Compound, Space group, Method, r²SCAN energy gap with spin-orbit interaction [eV]
monoclinic Cu3SbP7, P21/m, ML-r2SCAN + SOC, 0.5